At the ML-DD-RSH-CAM level, a substitutional niobium impurity at the titanium site (Nb_{Ti}) in ordered Ti0.75Zr0.25S2 (space group R-3m) (remark: further charges may be stable) shows a (+1/0) CTL above the VBM of 0.7 eV.

At the ML-r2SCAN with HSE06 band edges level, an indium-on-zinc antisite defect (In_{Zn}) in ZnInTlO4 (space group R3m) (remark: further charges may be stable) shows a (+1/0) CTL above the VBM of 1.7 eV.

According to ML-r2SCAN with HSE06 band edges, a calcium-on-selenium antisite defect (Ca_{Se}) in ordered CaPb4Se2.5S2.5 (space group R-3m) (remark: further charges may be stable) has a (+1/0) CTL above the VBM of 0.7 eV.

At the ML-HSE06 level, hydrogen in an interstitial position (H_{i}) in bismuth vanadate (space group I41/a) (remark: further charges may be stable) shows a (+1/0) CTL above the VBM of 2.0 eV.

According to ML-HSE06, a substitutional lanthanum impurity at the barium site (La_{Ba}) in BaMg5As4 (space group P-3m1) (remark: further charges may be stable) has a (+1/0) CTL above the VBM of 1.4 eV.

According to ML-DD-RSH-CAM, Pr on Cd's site in HgCdS2 (space group Pmn21) (remark: further charges may be stable; 4f levels left out) has a (+1/0) CTL above the VBM of 1.6 eV.

At the ML-r2SCAN with HSE06 band edges level, a substitutional zirconium impurity at the yttrium site (Zr_{Y}) in Ba2Y2O5 (space group C2/m) (remark: further charges may be stable) shows a (+1/0) CTL above the VBM of 4.3 eV.

According to ML-r2SCAN with HSE06 band edges, a substitutional silver impurity at the copper site (Ag_{Cu}) in CuRhO2 (space group R-3m) (remark: further charges may be stable) has a (+1/0) CTL above the VBM of 0.4 eV.

At the ML-DD-RSH-CAM level, the potassium self-interstitial (K_{i}) in K4US5 (space group P-6) (remark: further charges may be stable) shows a (+1/0) CTL above the VBM of 2.3 eV.

According to ML-HSE06, Nb on Sc's site in Lu3ScO6 (space group R-3) (remark: further charges may be stable) has a (+1/0) CTL above the VBM of 4.3 eV.

According to ML-r2SCAN with HSE06 band edges, an oxygen monovacancy (V_{O}) in aluminum niobate (space group P1) (remark: further charges may be stable) has a (+1/0) CTL above the VBM of 4.1 eV.

At the ML-HSE06 level, hydrogen in an interstitial position (H_{i}) in cesium thiocyanate (space group P4/nbm) (remark: further charges may be stable) shows a (+1/0) CTL above the VBM of 2.6 eV.

At the ML-DD-RSH-CAM level, a substitutional gold impurity at the sulfur site (Au_{S}) in Hg5Zn7S12 (space group P42/nnm) (remark: further charges may be stable) shows a (+1/0) CTL above the VBM of 1.9 eV.

According to ML-r2SCAN with HSE06 band edges, a substitutional iron impurity at the lithium site (Fe_{Li}) in Li4SrP2 (space group R-3m) (remark: further charges may be stable) has a (+1/0) CTL above the VBM of 1.1 eV.

According to ML-r2SCAN with HSE06 band edges, a substitutional nitrogen impurity at the arsenic site (N_{As}) in RhSbAs (space group P21/c) (remark: further charges may be stable) has a (+1/0) CTL above the VBM of 0.1 eV.

At the ML-DD-RSH-CAM level, a copper-on-sulfur antisite defect (Cu_{S}) in LiCuGaAlS4 (space group I-4) (remark: further charges may be stable) shows a (+1/0) CTL above the VBM of 2.4 eV.

At the ML-r2SCAN+rVV10 with HSE06 band edges level, Cl on Se's site in Na2Se (space group Fm-3m) (remark: further charges may be stable) shows a (+1/0) CTL above the VBM of 2.9 eV.

At the ML-HSE06 level, a substitutional iodine impurity at the tellurium site (I_{Te}) in tin telluride (space group Fm-3m) (remark: further charges may be stable) shows a (+1/0) CTL above the VBM of 0.3 eV.

According to ML-r2SCAN+rVV10 with HSE06 band edges, a substitutional promethium impurity at the calcium site (Pm_{Ca}) in Ca5Sn2As6 (space group Pbam) (remark: further charges may be stable; 4f levels left out) has a (+1/0) CTL above the VBM of 0.8 eV.

At the ML-DD-RSH-CAM level, interstitial La in LaAs2 (space group P21/c) (remark: further charges may be stable) shows a (+1/0) CTL above the VBM of 0.3 eV.

According to ML-DD-RSH-CAM, a palladium-on-cesium antisite defect (Pd_{Cs}) in Cs2Pd3Se4 (space group Fddd) (remark: further charges may be stable) has a (+1/0) CTL above the VBM of 0.3 eV.

According to ML-DD-RSH-CAM, a substitutional niobium impurity at the hafnium site (Nb_{Hf}) in ordered Hf0.5Ti0.5O2 (space group P2/c) (remark: further charges may be stable) has a (+1/0) CTL above the VBM of 3.8 eV.

According to ML-r2SCAN with HSE06 band edges, a substitutional arsenic impurity at the nitrogen site (As_{N}) in barium azide (space group Fddd) (remark: further charges may be stable) has a (+1/0) CTL above the VBM of 1.2 eV.

At the ML-HSE06 level, a dysprosium-on-sulfur antisite defect (Dy_{S}) in spinel Dy2MgS4 (remark: further charges may be stable; 4f levels left out) shows a (+1/0) CTL above the VBM of 2.6 eV.

At the ML-HSE06 level, a fluorine monovacancy (V_{F}) in RaSbO2F (space group Cmcm) (remark: further charges may be stable) shows a (+1/0) CTL above the VBM of 3.0 eV.

At the ML-HSE06 level, a substitutional phosphorus impurity at the germanium site (P_{Ge}) in ordered Ge0.3125Si0.6875 (space group P1) (remark: further charges may be stable) shows a (+1/0) CTL above the VBM of 1.0 eV.

At the ML-r2SCAN with HSE06 band edges level, a substitutional chromium impurity at the calcium site (Cr_{Ca}) in Ca6GeO8 (space group Fm-3m) (remark: further charges may be stable) shows a (+1/0) CTL above the VBM of 3.4 eV.

At the ML-HSE06 level, a vanadium-on-zinc antisite defect in MnZnVO4 (space group P42mc) (remark: further charges may be stable) shows a (+1/0) CTL above the VBM of 1.6 eV.

At the ML-HSE06 level, a selenium-on-gallium antisite defect (Se_{Ga}) in ZnGaSe2 (space group Pm) (remark: further charges may be stable) shows a (+1/0) CTL above the VBM of 0.4 eV.

At the ML-DD-RSH-CAM level, a phosphorus monovacancy (V_{P}) in ordered SrSiAs0.5P1.5 (space group C2) (remark: further charges may be stable) shows a (+1/0) CTL above the VBM of 1.0 eV.

According to ML-r2SCAN with HSE06 band edges, a substitutional lanthanum impurity at the barium site (La_{Ba}) in BaIn2O4 (space group P21/m) (remark: further charges may be stable) has a (+1/0) CTL above the VBM of 3.7 eV.

According to ML-HSE06, a substitutional arsenic impurity at the sulfur site (As_{S}) in CuNbS3 (space group Pnma) (remark: further charges may be stable) has a (+1/0) CTL above the VBM of 0.3 eV.